Estimates from a network trained on simulations (not first-principles results)

When In0.25Al0.0625Ga0.6875Sb/InAs on Al0.625Ga0.375As(001) is calculated with ML-HSE06 with spin–orbit coupling (remark: this method failed a lab check), the conduction band lineup (InAs measured from In$_{0.25}$Al$_{0.0625}$Ga$_{0.6875}$Sb) is -0.60 eV.
When the junction between Hg$_{0.1875}$Cd$_{0.8125}$S$_{0.75}$Te$_{0.25}$ and InP$_{0.3125}$As$_{0.6875}$, pseudomorphic on GaSb(110) is calculated with ML-HSE06 with spin–orbit coupling (remark: this method failed a lab check), the conduction band lineup (InAs$_{0.6875}$P$_{0.3125}$ measured from Hg$_{0.1875}$Cd$_{0.8125}$S$_{0.75}$Te$_{0.25}$) is -0.15 eV.
When CaCd$_3$In$_2$AgCl$_{11}$ (C2/m, No. 12) is calculated with ML-r²SCAN+rVV10, the hole eff. mass is 2.88 m0.
When ZrNBr (Pmmn) is calculated with ML-HSE06, the predicted band gap is 2.78 eV.
We ran ML-r2SCAN on AgSF (P$\bar{1}$, No. 2) and found that its predicted band gap is 0.13 eV.
We ran ML-r2SCAN on TiV$_4$S$_4$(4 0 $\bar{1}$) (Cm, No. 8) and found that its nitrogen adsorption energy calculated with the r²SCAN functional is -1.02 eV.
When KCaScCl$_6$ (P$\bar{3}$1c, No. 163) is calculated with ML-r²SCAN+rVV10, the hole eff. mass is 7.4 m0.
We ran ML-r2SCAN on InGa$_2$Se$_4$ (P2$_1$2$_1$2, No. 18) and found that its static k value is 14.9.
When the AuGa–InAlAs$_2$(001) interface is calculated with ML-r2SCAN, the interfacial energy is 0.59 J/m^2.
When F on Se's site in Bi2Se3 (Cc) (in the growth that favours it most) is calculated with ML-r²SCAN+rVV10 with HSE06 band edges (remark: further charges may be stable), the formation energy with the Fermi level at midgap is 0.34 eV.
We ran ML-r²SCAN+rVV10 with HSE06 band edges on N on Se's site in SrBi2Se4 (Cccm) (remark: further charges may be stable) and found that its charge-state transition level (0/-1) referenced to the VBM is 0.12 eV.
We ran ML-r2SCAN on a neutral Y vacancy in YHf3N3 (R3m) (Y-rich) and found that its E$_{form}$ is 2.56 eV.
When β-Al1.25Ga0.75O3/β-Al1.5In0.5O3 on β-Al0.25In0.25Ga1.5O3(010) is calculated with an ML model of a dielectric-dependent hybrid with spin–orbit coupling (remark: this method failed a lab check), the valence band lineup (β-Al$_{1.25}$Ga$_{0.75}$O$_3$ measured from β-Al$_{1.5}$In$_{0.5}$O$_3$) is 0.19 eV.
We ran ML-r²SCAN+rVV10 on amorphous Ge29Sb11Se30Te30 (remark: a learned potential made the glass) and found that its formation energy E$_f$ is -0.06 eV per atom.
We ran ML-r²SCAN+rVV10 on As2 Be3 Bi1 K1 Rb2 (I-42d) and found that its Tr(κ$_L$)/3 of the isotopically pure material at 300 K (BTE, r2SCAN functional) is 2.55 W m-1 K-1.
When Li incorporated on the Hg sublattice in MgHgS$_2$ (I$\bar{4}$2d, No. 122) (at the chemical potential limit most favorable to the defect) is calculated with ML-r²SCAN+rVV10 with HSE06 band edges (remark: further charges may be stable), the formation energy with the Fermi level at midgap is 0.37 eV.
When a-Te-Ge-Si (32 at.% Ge and 27 at.% Si, balance Te) is calculated with ML-r²SCAN+rVV10 (remark: a learned potential made the glass), the density (d) is 4.72 g/cm^3.
We ran an ML model of a dielectric-dependent hybrid with spin–orbit coupling on the junction between KSbO$_3$ and AgNbO$_3$, pseudomorphic on LaAlO$_3$(001) (remark: this method failed a lab check) and found that its valence band lineup (KSbO$_3$ measured from AgNbO$_3$) is -1.59 eV.
When Co4Al2O9 (C2/m) is calculated with ML-r²SCAN+rVV10, the shear modulus G is 117 GPa.
We ran ML-r²SCAN+rVV10 with HSE06 band edges on F incorporated on the Te sublattice in BaTeS$_3$ (Pnma, No. 62) (at the chemical potential limit most favorable to the defect) (remark: further charges may be stable) and found that its formation energy with the Fermi level at midgap is 1.31 eV.
We ran ML-r2SCAN on the MoB–BeTe(110) interface and found that its interfacial energy is 2.05 J/m^2.
We ran ML-r²SCAN+rVV10 on BeGa$_4$Sn$_2$HgN$_8$ (I$\bar{4}$2m, No. 121) (temperature: 300) and found that its Tr(κ$_L$)/3 of the isotopically pure material at 300 K (BTE, r2SCAN functional) is 17.8 W m-1 K-1.
When Sn incorporated on the In sublattice in InAl$_3$As$_4$ (P$\bar{4}$3m, No. 215) is calculated with ML-r²SCAN with HSE06 band edges (remark: further charges may be stable), the charge-state transition level (+1/0) referenced to the VBM is 2.04 eV.
We ran ML-r²SCAN+rVV10 on amorphous Te45Nb20Ge20Fe15 oxide (remark: a learned potential made the glass) and found that its density (d) is 4.97 g/cm^3.